These calculated values have been blurred a little, so none is exact

Within approximate HSE06, a complex of Ga on the As site and Ga on the As site in zinc-blende gallium arsenide is found to have an E_bind (> 0 is attractive) for neutral defects of 0.74 eV.
Within approximate HSE06, the Ga–vacancy pair in germanium-I is found to have an E_bind (> 0 is attractive) for Ga(Ge)⁻ + V(Ge)²⁻ -> (Ga(Ge)–V(Ge))³⁻ of 0.03 eV.
Within approximate HSE06, Sr on Hf's site next to interstitial Cu in monoclinic HfO2 [P21/c] is found to have an E_bind (> 0 is attractive) for Sr(Hf)⁻ + Cuᵢ²⁺ -> (Sr(Hf)–Cuᵢ)⁺ of 1.22 eV.
O on Se's site next to a vacancy of Se in 2H-WSe2 [P63/mmc] was studied in approximate HSE06, where its E_bind (> 0 is attractive) for neutral defects equals 0.52 eV.
Within approximate HSE06, interstitial F next to interstitial H in wurtzite GaN [P63mc] (remark: F_i–H_i can rearrange into a lower defect; F_i can rearrange into a lower defect) is found to have an E_bind (> 0 is attractive) for Fᵢ⁰ + Hᵢ⁺ -> (Fᵢ–Hᵢ)⁺ of 0.79 eV.
Agᵢ diffusion in strontium titanate [#140] (tetragonal, q=+1) was studied in approximate HSE06, where its E_mig for 3D diffusion equals 1.7 eV.
Within approximate HSE06, a complex of O-site F and Ga-site Zr in beta-gallium oxide (remark: F_O–Zr_Ga(0) has rearranged away from the named sites; at or just beyond a band edge in HSE06) is found to have a (0/2+) thermodynamic transition level above the valence band edge of 3.85 eV.
A complex of As-site C and a vacancy on the As sublattice in zinc-blende aluminum arsenide [#216] was studied in approximate HSE06, where its (2-/0) thermodynamic transition level above the valence band edge equals 2.01 eV.